According to ML-RPBE, a PtPd$_3$Mg$_8$Ra$_4$(001) slab (Immm) has an adsorption energy of N by RPBE of -0.37 eV.